Estimates for ideal, clean interfaces

Task: estimate the ML-predicted r2SCAN+rVV10 result for the YB12(111)/BaAl2O4(10-10) interface (remark: this method failed a lab check: work of separation).
Answer: work of separation 1.82 J/m²

Q: What does ML-predicted r2SCAN+rVV10 give for P42/mnm GeO2(110) on Pmc21 InGaN2(010) [wurtzite (10-10)]?
A: The work of separation is 0.92 J/m².

Task: estimate the ML-predicted r2SCAN+rVV10 result for R-3m PtCoO2(0001) on Pnma Ba3GeO(010) (remark: this method failed a lab check: work of separation).
Answer: work of separation 2.37 J/m²

Q: What does ML-predicted r2SCAN+rVV10 give for the Ag2GeO3(011)/ZnF2(100) interface?
A: The work of separation is 0.91 J/m².